Machine-learning estimates, not calculations

{"formula": "HfO2", "sg": "Pca21", "case": "1NN complex of a single Na atom replacing Hf with Y on the Hf sublattice", "xc": "surrogate HSE06", "Fermi-level-dependent binding energy at the host's own trapped hole's level [eV]": 0.51}
{"formula": "antiferrodistortive SrTiO3", "case": "Ba-on-Sr substitution and one Ga atom in place of a host Sr atom side by side", "xc": "ML-estimated HSE06", "remark": "shallow levels aren't counted", "transition level for +1/-1 relative to the VBM [eV]": 3.2}
{"formula": "zinc-blende GaP", "case": "Ca atom occupying a Ga site next to an extra, interstitial H atom", "xc": "ML-HSE06", "equilibrium binding energy at mid-gap [eV]": 1}
{"formula": "rhombohedral perovskite LaAlO3", "case": "Ba on Al's site next to interstitial C", "xc": "ML-HSE06", "remark": "shallow levels aren't counted", "transition level above valence band (-1/-2) [eV]": 4.15}
{"formula": "zinc-blende SiGe", "case": "Mn substituting for Si next to an empty Si lattice site, an ordered alloy", "xc": "ML-estimated HSE06", "binding energy (positive if they attract) (Mn_Si(0) + v_Si(0) → Mn_Si–v_Si(0)) [eV]": 0.57}
{"formula": "GaSb", "sg": "F-43m", "case": "vacancy-mediated Ca diffusion, zinc-blende, on Ga's site, paired with a vacancy of Ga, charge +2", "xc": "surrogate r2SCAN", "migration barrier [eV]": 1.79}
{"formula": "ZnGaInO4", "sg": "#10", "case": "germanium-on-gallium substitution adjacent to the vanadium interstitial, modeled as an ordered alloy", "xc": "ML-DFT-HSE06", "remark": "shallow levels aren't counted", "ε(3+/2+) − Ev [eV]": 2.09}
{"formula": "4H-SiC", "sg": "P63mc", "case": "vanadium (V, which isn't a vacancy) on C's site next to Zn on C's site", "xc": "ML-estimated HSE06 hybrid DFT", "remark": "shallow levels aren't counted", "(0/1-) CTL above the VBM [eV]": 1.49}
{"formula": "monoclinic ZrO2", "case": "B on Zr's site next to a vacancy of O", "xc": "ML-estimated HSE06", "remark": "shallow levels aren't counted", "0/-1 charge-state transition energy above the VBM [eV]": 4.32}
{"formula": "quartz-type GeO2", "case": "complex of a N atom occupying an O site and Ti substituting for Ge", "xc": "estimated HSE06", "remark": "shallow levels aren't counted", "depth of the +2/+1 level below the CBM [eV]": 4.03}
{"formula": "bulk hexagonal BN", "case": "Cl_i-Cl_i pair", "xc": "ML-HSE06", "pair binding energy at total charge -2 [eV]": 0.18}
{"formula": "silicon", "case": "Ge_Si-Ti_Si complex", "xc": "surrogate HSE06", "binding energy (positive if they attract) (Ge_Si(0) + Ti_Si(0) → Ge_Si–Ti_Si(0)) [eV]": 0.08}
{"formula": "wurtzite AlN", "sg": "P63mc", "case": "nearest-neighbour configuration of the Be_i defect and the P_N substitutional defect", "xc": "surrogate HSE06", "binding energy of the +2 complex [eV]": 0.33}
{"formula": "bixbyite In2O3", "case": "substitutional I on the O sublattice next to a vacancy on the In site", "xc": "ML-estimated HSE06", "remark": "shallow levels aren't counted", "E(+3/+2) − E_VBM [eV]": 0.47}
{"formula": "SnO", "sg": "P4/nmm", "case": "Fe atom at an interstitial site [+1], tetragonal", "xc": "estimated r2SCAN", "diffusion barrier [eV]": 0.52}
{"formula": "Ge", "sg": "Fd-3m", "case": "vacancy-mediated Te diffusion, diamond-cubic, on Ge's site, paired with a vacancy of Ge, charge +1", "xc": "ML-r2SCAN", "hopping barrier for long-range diffusion [eV]": 1.26}